cubic CaS(100) with a cubic HfN(100) overlayer by ML-r2SCAN+rVV10 (remark: this method failed a lab check) => W_sep 0.76 J m-2
TiPt8/AlGaSb2(001) stack by ML-r2SCAN meta-GGA => energy per unit interface area -0.82 J m-2
NiIr3Si4 in Pm by ML-r2SCAN meta-GGA => elastic shear modulus 102 GPa
YSc6Se8 in Fm-3m by ML-r2SCAN+rVV10 => elastic shear modulus 51 GPa
CuGeO2 (112) surface in P-4m2 by ML-r2SCAN meta-GGA => surface energy per unit area 0.27 J m-2
RhTe2/α-Ga2O3(0001) stack by ML-r2SCAN meta-GGA => energy per unit interface area 1.35 J m-2
InxAl1−xP (x = 0.625)/InxGa1−xP (x = 0.25) heterostructure (substrate: GaAs(001)) by ML-HSE06 with spin–orbit coupling (remark: this method failed a lab check) => conduction-band offset (In0.25Ga0.75P minus In0.625Al0.375P) -0.05 eV
Sr2PdZrS5 in P6mm by ML-r2SCAN meta-GGA => ħω_p 1.11 eV
non-crystalline Te0.45Ge0.35Se0.2 by ML-r2SCAN+rVV10 (remark: a learned potential made the glass) => elastic modulus 21.2 GPa
h-YInO3(10-10) with a hexagonal HfB2(0001) overlayer by ML-r2SCAN+rVV10 (remark: this method failed a lab check) => W_sep 3.32 J m-2
Ca2Cu3TaO6 in C2/m, (010) surface by ML-r2SCAN meta-GGA => ionization potential 3.92 eV
Sc6Ga2BC in Fm-3m by ML-DFT (PBEsol) => incompressibility 94 GPa
Th2TlIn (110) surface in Fm-3m by ML-r2SCAN meta-GGA => surface energy per unit area 0.95 J m-2
Pmn21 Te2SO7(010) on Pnma YScO3(100), fit 3 by ML-r2SCAN+rVV10 with HSE06 band edges => valence-band offset (Te2SO7 minus YScO3) -2.07 eV
BiAlO3/NaTaO3 heterostructure (substrate: NaTa0.5Sb0.5O3(001)) by an ML model of a dielectric-dependent hybrid with spin–orbit coupling (remark: this method failed a lab check) => valence-band offset (BiAlO3 minus NaTaO3) 0.99 eV
Sr2Mg5Ge6Sb4Rh6 in P3m1 by ML-r2SCAN+rVV10 => formation energy -0.60 eV/atom
C12H22Br2MgV10O6 in P-1 by ML-HSE06 hybrid DFT => predicted electronic band gap 2.14 eV
trigonal CaZn2As2(0001)/trigonal Nd2O2Se(0001) heterostructure by ML-r2SCAN+rVV10 with HSE06 band edges (remark: 4f levels left out) => valence-band offset (CaZn2As2 minus Nd2O2Se) 1.44 eV
cubic MgS(100)/orthorhombic YAlO3(110) heterostructure by ML-r2SCAN+rVV10 with HSE06 band edges => valence-band offset (MgS minus YAlO3) 2.32 eV
BaSnO3/BaxSr1−xHfO3 (x = 0.5) heterostructure (substrate: KTaO3(001)) by an ML model of a dielectric-dependent hybrid with spin–orbit coupling (remark: this method failed a lab check) => valence-band offset (BaSnO3 minus Ba0.5Sr0.5HfO3) -0.23 eV
non-crystalline Al0.35Ta0.35La0.25Si0.05O1.88 by ML-HSE06 hybrid DFT (remark: a learned potential made the glass) => predicted bandgap with tail states 5.18 eV
Cu2TiO3 in Cm by ML-r2SCANh => electronic part of the relative permittivity (ε_el) 6.22
ZnGe(SiS3)2 in P-1, at 300 K by ML-r2SCAN+U => κ_L (isotopically pure) 1.64 W/m-K
YSc3C2Te2 (01-12) surface in P3m1 by ML-r2SCAN meta-GGA => surface energy per unit area 0.67 J m-2